1. Ba2B4Se13 (space group P2_1/c, no. 14), Br-for-Se substitution (Br(Se)): ML-DD-RSH-CAM (remark: further charges may be stable) transition level above valence band (+1/0) 1.08 eV
2. Si4Mg3Ga (space group Pmmm, no. 47), (801) face: ML-r2SCAN+rVV10 work function 3.97 eV
3. Zn29In2Se24S8 (space group P-42m, no. 111): ML-DFT-HSE06 estimated band gap 2.27 eV
4. Ti5AlBi3 (space group P63/mcm), (11-20) surface: ML-DFT-r2SCAN surface energy 1.09 J/m2
5. BeBi2O4 (space group P2_1/m, no. 11), (10-1) face: ML-RPBE adsorption energy of H by RPBE 0.54 eV
6. Ti4CoSb4Ru4Rh3 (space group Cmmm, no. 65): ML-DFT-r2SCAN energy of formation -0.58 eV/atom
7. PdAu4Sn (space group P6_3/mmc, no. 194): ML-DFT-r2SCAN estimated band gap 0.00 eV
8. AsS5Cl (space group Cmc2_1, no. 36): ML-DFT-HSE06 estimated band gap 2.91 eV